Estimated by a model fitted to DFT

At the estimated HSE06 level, a vacant Si site with the N-on-O substitution as its nearest neighbour in α-quartz SiO2 (space group P3221) shows a pair binding energy (N_O(-1) + v_Si(-2) → N_O–v_Si(-3)) of 1.03 eV.
At the ML-HSE06 level, Ga on Zr's site next to N on O's site in zircon, ZrSiO4 shows a binding energy of the pair in charge state 0 of 1.09 eV.
At the ML-HSE06 level, substitutional Mn on the Ga sublattice beside Hf replacing a Zn atom in InGaZnO4 (space group P2/m) (an ordered alloy) (remark: shallow levels aren't counted) shows a position of the +3/+2 level above the VBM of 0.48 eV.
At the surrogate HSE06 level, Na on the Al sublattice adjacent to the F-on-O substitution in α-Al2O3 shows a binding energy for F_O(+1) + Na_Al(0) → F_O–Na_Al(+1) of 0.96 eV.
According to ML-HSE06, a vacancy of Si next to interstitial Cr in SiGe, ordered as zinc blende (the real alloy is random) (remark: shallow levels aren't counted) has a location of ε(-1/-2) above the valence band edge of 0.9 eV.
According to surrogate HSE06, a nearest-neighbor pair of an extra, interstitial nitrogen atom and chlorine replacing a carbon atom in 3C-SiC has a charge-neutral pair binding energy of 2.03 eV.
At the ML-predicted HSE06 level, the Sn-on-C substitution immediately neighbouring a single Li interstitial in diamond shows a Fermi-level-dependent binding energy at the conduction band's bottom of 2.39 eV.
At the surrogate HSE06 level, a single Fe interstitial immediately neighbouring the C interstitial in monoclinic HfO2 (space group P21/c) shows a fixed-charge binding energy for C_i(-3) + Fe_i(0) → C_i–Fe_i(-3) of 0.89 eV.
At the ML-predicted r2SCAN level, Zr atom at an interstitial site, q = +2 in InP (space group F-43m) (zinc-blende) shows a migration barrier of 1.49 eV.
At the surrogate HSE06 level, Zr occupying one Si site as a nearest neighbour of Mn on the Si sublattice in beta-Si3N4 (space group P63/m) (remark: shallow levels aren't counted) shows a +1/0 charge-state transition energy above the VBM of 1.21 eV.
According to ML-predicted HSE06, Na at an interstitial site and the Si_i defect side by side in diamond cubic Si (space group Fd-3m) has a binding energy of the pair in charge state 0 of 1.01 eV.
According to ML-HSE06, substitutional Na on the Ga sublattice next to a V_Ga vacancy in zinc-blende GaAs (remark: shallow levels aren't counted) has a distance of the -1/-2 level below the conduction band of 0.74 eV.
According to estimated HSE06, substitutional boron on the aluminum sublattice paired with oxygen at a nitrogen site in wurtzite AlN (remark: shallow levels aren't counted) has a +1/-1 level relative to the VBM of 5.05 eV.
At the estimated r2SCAN level, N on interstitial sites in charge state -1 in Ga2O3 (space group C2/m) (β-phase) shows a hopping barrier for long-range diffusion of 1.3 eV.
According to surrogate HSE06, a Br atom occupying a Se site beside Al substituting for W in bulk 2H-WSe2 has a binding energy (positive if they attract) (Al_W(-2) + Br_Se(+1) → Al_W–Br_Se(-1)) of 1.2 eV.
According to ML-HSE06, Zn substituting for Ga next to a Fe interstitial in wurtzite GaN has a neutral binding energy of 3.21 eV.